Surrogate-model predictions

Task: estimate the estimated r2SCAN+rVV10 result for I-42m Cu2CdSnS4(001) on C2/c Ba2ZnO3(001).
Answer: separation work 0.72 J/m²

Q: What does estimated r2SCAN+rVV10 give for Fm-3m Al(111) on Pnma P2O5(100) (remark: this method failed a lab check: work of separation)?
A: The separation work is 0.32 J/m².